Estimated by a model fitted to DFT

At the ML-estimated DFT-HSE06 level, a Liᵢ-Ga_Si pair in zinc-blende Si₀.₅Ge₀.₅ (alloy with ordered site occupancy) shows a binding energy (positive if they attract) (Ga_Si(-1) + Li_i(+1) → Ga_Si–Li_i(0)) of 0.43 eV.

According to ML-DFT-HSE06, a Mo_Ga-F_O pair in monoclinic Ga₂O₃ has a binding energy (positive if they attract) (Fermi level at mid-gap) of -0.49 eV.

According to ML-predicted DFT-HSE06, Bi on Si's site next to Ni on Si's site in diamond cubic Si (Fd-3m) has a binding energy (positive if they attract) (between neutral defects) of 0.94 eV.

At the ML-DFT-HSE06 level, a Zr_O-Al_Zr pair in monoclinic ZrO₂ (P2₁/c) shows a binding energy (positive if they attract) (Al_Zr(-1) + Zr_O(+1) → Al_Zr–Zr_O(0)) of 2.06 eV.

At the ML-estimated DFT-HSE06 level, a Ta_In-N_O pair in bixbyite In₂O₃ shows a binding energy (positive if they attract) (Fermi level at mid-gap) of 0.21 eV.

At the ML-DFT-HSE06 level, a Kᵢ-Fᵢ pair in low quartz (SiO₂) shows a binding energy (positive if they attract) (Fermi level at the conduction band's bottom) of -0.13 eV.

According to estimated DFT-HSE06, a Mnᵢ-Lu_C pair in diamond (C) has a binding energy (positive if they attract) (Fermi level at the valence band's top) of 1.3 eV.

According to ML-predicted DFT-HSE06, a P_O-La_Hf pair in ferroelectric orthorhombic HfO₂ has a binding energy (positive if they attract) (La_Hf(-1) + P_O(+1) → La_Hf–P_O(0)) of 0.62 eV.

At the ML-estimated DFT-HSE06 level, Ti on Zn's site next to interstitial Ni in zinc-blende ZnSe (F-43m) shows a binding energy (positive if they attract) (Ti_Zn(+1) + Ni_i(+1) → Ti_Zn–Ni_i(+2)) of 0.08 eV.

At the ML-estimated DFT-HSE06 level, a N_Si-B_C pair in 4H-SiC shows a binding energy (positive if they attract) (between neutral defects) of 3.42 eV.

According to ML-predicted DFT-HSE06, Zn on Si's site next to interstitial Na in beta-Si3N4 (P63/m) has a binding energy (positive if they attract) (Zn_Si(-1) + Na_i(+1) → Zn_Si–Na_i(0)) of 1 eV.

At the surrogate DFT-HSE06 level, a Re_W-In_W pair in 2H-WSe₂ (P6₃/mmc) shows a binding energy (positive if they attract) (between neutral defects) of 1.37 eV.